Neural-network predictions for known or invented materials

Calculations on Ga and Pt on each other's sites in Pt21Ga8 (space group I41/a) (charge: 0) with ML-DFT-r2SCAN yield an antisite pair formation energy (nearby sites) of 0.81 eV.
With ML-DFT-r2SCAN, we obtain for In and Ta on each other's sites in Ta5In3N (space group P63/mcm) (charge: 0) an antisite pair formation energy (nearby sites) of 2.21 eV.
With ML-DFT-r2SCAN, we obtain for Hg and Ti on each other's sites in TiHg (space group Pm-3m) (charge: 0) an antisite pair formation energy (nearby sites) of 1.36 eV.
With ML-DFT-r2SCAN, we obtain for Al and N on each other's sites in Ba10AlB13Ir12N (space group Cmcm) (charge: 0) an antisite pair formation energy (nearby sites) of 4.04 eV.
Calculations on Pd and Se on each other's sites in palladium(II) selenide (space group P42/mmc) (charge: 0) with ML-DFT-r2SCAN yield an antisite pair formation energy (nearby sites) of 2.93 eV.
With ML-DFT-r2SCAN, we obtain for Rh and Si on each other's sites in Hf4Zr2Ti4Si11Rh (space group Fmm2) (charge: 0) an antisite pair formation energy (nearby sites) of 0.96 eV.
Calculations on Cu and Ta on each other's sites in Ta2CuGa9 (space group P4/mmm) (charge: 0) with ML-DFT-r2SCAN yield an antisite pair formation energy (nearby sites) of 0.88 eV.
Calculations on In and Au on each other's sites in Au6InAl2 (space group I4/mmm) (charge: 0) with ML-DFT-r2SCAN yield an antisite pair formation energy (nearby sites) of 0.49 eV.
Calculations on Ni and U on each other's sites in Ba2NiUO6 (space group Fm-3m) (charge: 0) with ML-DFT-r2SCAN yield an antisite pair formation energy (nearby sites) of 3.53 eV.
Calculations on Na and O on each other's sites in K2Na2Sb2F10·3H2O (space group Cmcm) (charge: 0) with ML-DFT-r2SCAN yield an antisite pair formation energy (nearby sites) of 2.26 eV.
With ML-DFT-r2SCAN, we obtain for Ru and Y on each other's sites in Y3Ru (space group Pnma) (charge: 0) an antisite pair formation energy (nearby sites) of 4.52 eV.
With ML-DFT-r2SCAN, we obtain for Fe and La on each other's sites in LaFeC2 (space group Amm2) (charge: 0) an antisite pair formation energy (nearby sites) of 6.66 eV.
Calculations on C and Se on each other's sites in V4CSe2 (space group P-62m) (charge: 0) with ML-DFT-r2SCAN yield an antisite pair formation energy (nearby sites) of 3.10 eV.
With ML-DFT-r2SCAN, we obtain for Ir and P on each other's sites in Ir3P5 (space group P21/c) (charge: 0) an antisite pair formation energy (nearby sites) of 3.97 eV.
With ML-DFT-r2SCAN, we obtain for Bi and Tm on each other's sites in Tm2BiC2 (space group I4/mmm) (charge: 0) an antisite pair formation energy (nearby sites) of 5.42 eV.
With ML-DFT-r2SCAN, we obtain for Ca and B on each other's sites in CaB2O4 (space group C2/c) (charge: 0) an antisite pair formation energy (nearby sites) of 4.93 eV.